Output of a DFT surrogate for real and hypothetical materials (not calculations)

compound & symmetry & method & stiffness coefficient c$_{66}$ [GPa] \\
\hline
NiAl$_{2}$(PO$_{4}$)$_{2}$F$_{2}$ & P$\bar{1}$ & ML-r²SCAN+U & 75.6 \\
LaY$_{2}$Ir & Pnma & ML-r2SCAN & 24.6 \\
Sr$_{2}$MnPd$_{3}$In$_{4}$ & P$\bar{4}$m2 & ML-r2SCAN & 14.4 \\
NbNiPt$_{7}$ & I4/mmm & ML-r2SCAN & 123.4 \\
Sr3O5 & Cmcm & ML-r2SCAN & 40.7 \\
Mg$_{2}$ZnSe$_{2}$S & Cc & ML-r²SCAN+rVV10 & 21.6 \\
CaYCuGe$_{3}$ & Fmmm & ML-r2SCAN & 44.0 \\
Ca$_{2}$Al$_{2}$In$_{3}$ & C2/m & ML-r2SCAN & 28.5 \\
Y2MoRh4P3 & P-4m2 & ML-r2SCAN & 86.3 \\
Ba$_{2}$Sr$_{2}$La$_{2}$O & I4/mmm & ML-r²SCAN+rVV10 & 12.4 \\
Sc$_{4}$Ti$_{3}$O$_{12}$ & P$\bar{1}$ & ML-r²SCAN and HSE06 & 90.0 \\
La$_{2}$Sc$_{11}$InPt & I$\bar{4}$2m & ML-r2SCAN & 31.5 \\
SrZn4Sn3 & P4/mmm & ML-r2SCAN & 13.2 \\
C17H16N2O5 & Cc & ML-r²SCAN+rVV10 & 6.2 \\
MnSiO3 & P2/c & ML-r²SCAN+U & 47.4 \\
Cu2MgHgTe3S & Cm & ML-r²SCAN+rVV10 & 10.1 \\